Learned estimates of DFT results for known or invented materials (not calculations)

Crystal & Space group & Theory & Average electron effective mass [m_0] \\
\hline
Na2PdHgF8 & P-1 & ML-r²SCAN & 4.3 \\
SrBaNd2Ga2O8 & P2_1 & ML-r2SCAN, over all directions & 0.52 \\